Values estimated by a neural network (not simulated directly)

Formula, Space group, System, Theory, Remark, Result
BaGa15MoPdO17F23, R3, -, ML-r2SCAN+rVV10, without LO-TO splitting, maximum zone-center phonon frequency (no LO-TO splitting) 812 cm⁻¹
K2MnSi4O10, P-1, -, ML-r2SCAN+U and HSE06, -, total (electronic + ionic) dielectric constant 6.1
RbLiBr6, P-1, -, ML-r2SCAN+rVV10, -, CBM effective mass 1.0 m_0
trigonal SrMg2As2(0001)/monoclinic Al2O3(100) junction, -, -, ML-r2SCAN+rVV10, this method failed a lab check, work of interfacial separation 0.6 J m⁻²
SrY5Mg6, Immm, -, ML-DFT-r2SCAN, -, ΔE_f -0.1 eV atom⁻¹
HfGe–InAlAs2(001) interface, -, -, ML-r2SCAN with HSE06 band edges, this method failed a lab check, φ_Bn 0.5 eV
BiOBr monolayer/CoSi2(110), -, -, ML-r2SCAN+rVV10 with HSE06 band edges, this method failed a lab check, φ_Bn -0.2 eV
Ga0.875Al0.125P/Ga0.375Al0.625P heterostructure on GaAs(110), -, -, ML-HSE06 with spin–orbit coupling, this method failed a lab check, conduction band offset ΔE_c (positive if lower in Al0.125Ga0.875P) -0.1 eV
amorphous SiTeOx (Si:Te = 98:2), -, -, ML-r2SCAN with HSE06's shift, a learned potential made the glass; this method failed a lab check, estimated Tauc gap 6.8 eV
ZrOs2O6, I4mm, -, ML-DFT-PBEsol, -, bulk modulus B_0 248 GPa
Dy2Cd3, Cmcm, -, ML-DFT-r2SCAN, -, Drude plasma energy ħΩ_p 3.7 eV
PdGeS3, C2/m, Sb on Ge's site, ML-DD-RSH-CAM, further charges may be stable, (0/-) charge transition level above the VBM 2.1 eV
Ra3SrPa2Ti2O12, Pm, -, ML-DFT-r2SCAN, without LO-TO splitting, maximum zone-center phonon frequency (no LO-TO splitting) 715 cm⁻¹
amorphous Si87N13 at 2.271 g/cm³, -, -, ML-r2SCAN+rVV10, a learned potential made the glass, modulus of elasticity in tension 119 GPa
amorphous magnesium zirconium zinc yttrium oxynitride (Mg0.66Zr0.14Zn0.14Y0.06O1.068N0.068), -, -, ML-r2SCAN+rVV10, a learned potential made the glass, energy of formation -2.8 eV atom⁻¹
Mg3SbP, R3c, -, ML-r2SCAN+rVV10, -, effective hole mass 0.5 m_0
amorphous Al0.48Hf0.31Sc0.13Si0.08O1.7, -, -, ML-r2SCAN with HSE06's shift, a learned potential made the glass; this method failed a lab check, estimated Tauc gap 5.9 eV
Pd6InTe2(11-21) surface, P-62m, -, ML-DFT-r2SCAN, -, H adsorption energy (r2SCAN) -0.4 eV
"tetragonal MoO2(101) on rhombohedral InF3(10-14), lattice match 2", -, -, ML-r2SCAN+rVV10 with HSE06 band edges, this method failed a lab check, φ_Bn 0.7 eV
amorphous Ta0.74Si0.18Zr0.08O2.37, -, -, ML-DFT-r2SCAN, a learned potential made the glass, static dielectric constant ε_0 15
Li2V6C11, Fmmm, -, ML-r2SCAN+rVV10, -, estimated band-gap energy 0.0 eV
TaPd6Bi5, Cmmm, -, ML-DFT-r2SCAN, -, estimated band-gap energy 0.0 eV
NbFeSi2, Pbam, -, ML-DFT-r2SCAN, -, electron-phonon resistivity at 300 K 76 μΩ cm
ThVSe4 (2L), -, -, ML-r2SCAN+rVV10, this method failed a lab check, interlayer separation energy 0.31 J m⁻²
wurtzite-stannite Cu2MgSiS4, -, point defect Li_Mg, ML-DFT-HSE06, further charges may be stable, (0/-) charge transition level above the VBM 0.1 eV
FrZnGaF6, Imma, -, ML-DFT-r2SCAN, -, estimated band-gap energy 4.7 eV
La3Zn3Au2In, P-62m, -, ML-DFT-r2SCAN, -, shear elastic modulus 23 GPa
P-6m2 WN(10-10) on Pm-3m K3OI(100), -, -, ML-r2SCAN+rVV10 with HSE06 band edges, this method failed a lab check, φ_Bn 1.3 eV
Y2C on GaP(001), -, -, ML-DFT-r2SCAN, -, interface energy -1.6 J m⁻²
interface between CuAu(101) and spinel-structured MgAl2O4(001), -, -, ML-r2SCAN+rVV10 with HSE06 band edges, -, φ_Bn 3.6 eV
Li4Ca2Cu6As4S13(100) surface, I-42m, -, ML-DFT-r2SCAN, -, ionization potential (IP) 4.9 eV
Sc4CSe3(110) surface, Cmmm, -, ML-DFT-r2SCAN, -, vacuum work function 4.5 eV